Machine-learning estimates, not calculations

R-3c InBO3(10-14) on Fm-3m PbTe(111) was studied in ML-predicted r2SCAN+rVV10, where its work of separation equals 0.46 J/m². Pnma SrCO3(001) with a R-3m RbTmO2(0001) overlayer was studied in ML-predicted r2SCAN+rVV10, where its work of separation equals 0.52 J/m². Within ML-predicted r2SCAN+rVV10, Pm-3m CsPbBr3(110) with a R-3m Sr2NBr(10-14) overlayer is found to have a work of separation of 0.5 J/m². Within ML-predicted r2SCAN+rVV10, I-42d SiO2(101) with a Fm-3m Cu(110) overlayer (remark: this method failed a lab check: work of separation) is found to have a work of separation of 1.72 J/m².